Machine-learning estimates, not calculations

We ran ML-estimated r2SCAN+rVV10 on LaZn (110)/RbO (001) (remark: this method failed a lab check: work of separation) and found that its work of separation is 0.19 J/m². When yttrium diboride (11-20)/magnesium metavanadate (001) is calculated with ML-estimated r2SCAN+rVV10 (remark: this method failed a lab check: work of separation), the work of separation is 2.26 J/m². We ran ML-estimated r2SCAN+rVV10 on ThNiSn (100)/sodium bromide (100) and found that its work of separation is 0.43 J/m². We ran ML-estimated r2SCAN+rVV10 on a film of tungsten (110) on MnP-structured palladium monosilicide (011) (remark: this method has passed no lab check, and failed one on pairs that react) and found that its work of separation is 3.83 J/m².